A fitted model's guesses for possibly hypothetical materials.

Crystal & Space group & Method & Interband ε_2 at 1.5 eV \\
\hline
Ba2NiAsP & Pmmn & ML-r2SCAN+rVV10 & 8.1 \\
Mn2RhPt & Pmma & ML-r²SCAN & 30.7 \\
La8Al3GaPt8 & Immm & ML-r²SCAN & 23.0 \\
Cu3PdAu2 & P4/mmm & ML-r²SCAN & 16.0 \\
La2Ir3Ga5 & P-4m2 & ML-r²SCAN & 21.7 \\
LaMg9Pt2 & I4_1/amd & ML-r²SCAN & 24.8 \\
SrTi3Sb4 & Fmmm & ML-r2SCAN+rVV10 & 18.9 \\
La3Mg9Mn3Sn4Pd4 & I-4m2 & ML-r²SCAN & 25.6 \\
ScHf2TaC4 & P4/mmm & ML-r²SCAN & 18.2 \\
Sr2Au4Cr3Ge & P-4m2 & ML-r²SCAN & 22.7 \\
Ti3NbZn4 & Pmmm & ML-r²SCAN & 25.4 \\
La3NiO4 & R-3m & ML-r²SCAN & 5.97 \\